Output of a DFT surrogate for real and hypothetical materials (not simulated directly):

Within ML-r²SCAN+rVV10, Pd (111) in contact with NbC (001) (remark: this method failed a lab check) is found to have a work of separation of 3.15 J/m².
Pb (111) in contact with Ta$_{2}$Si (101) was studied in ML-r²SCAN+rVV10 (remark: this method failed a lab check), where its work of separation equals 2.03 J/m².
Within ML-r²SCAN+rVV10, CuAu (101) in contact with B-terminated ReB$_{2}$ (0001) (remark: this method failed a lab check) is found to have a work of separation of 2.07 J/m².
Within ML-r²SCAN+rVV10, Zn(0001) on HfGeO4(112) (scheelite structure) (remark: this method failed a lab check) is found to have a work of separation of 1.16 J/m².
Within ML-r²SCAN+rVV10, TiN (001) in contact with corundum-type Al$_{2}$O$_{3}$ (01−12) (remark: this method failed a lab check) is found to have a work of separation of 1.07 J/m².
Sr (001) in contact with NiGe (210) was studied in ML-r²SCAN+rVV10 (remark: this method failed a lab check), where its work of separation equals 1.97 J/m².
Ir (111) in contact with GaN (10−10) was studied in ML-r²SCAN+rVV10 (remark: this method failed a lab check), where its work of separation equals 2.36 J/m².
Within ML-r²SCAN+rVV10, Nb (110) in contact with SrMoO$_{4}$ (001) (remark: this method failed a lab check) is found to have a work of separation of 1.94 J/m².